ML-r²SCAN+rVV10 predicts that Zr3CdSe2 in Immm, orthorhombic has a width of hyperbolic range of 0.000 eV. ML-r²SCAN+U+rVV10 gives V10H22SrCl4O16P4 in P-1, triclinic a magnetic moment of 0.001 μB per atom. ML-r²SCAN+U predicts that FeTm3O6 in P63cm, hexagonal (remark: 4f moments left out) has a magnetic moment of 0.002 μB per atom. ML-r²SCAN predicts that the (001) Ba2SeO5 surface in P1, triclinic (from the bulk band edges) has an electron affinity of 1.60 eV.